Estimates, from a fitted model

# ML-estimated Debye temperature [kelvin]; ML-estimated formation energy [eV/at.]; ML-estimated average volume per atom [Å³]
Ag2Al4Te7 = 193 -0.51 30
MnNi2Zn2As2O2 = 260 -0.83 13.6
PPt2In = 222 -0.53 17.0
W3In2C = 288 0.07 15.9
As0.8Sb0.2 = 247 -0.03 23
La0.95Re0.05Te = 176 -1.76 33
hexagonal Os2V (P6_3/mmc, No. 194) = 389 -0.10 14.0
SnEu2Ge2 = 213 -0.71 25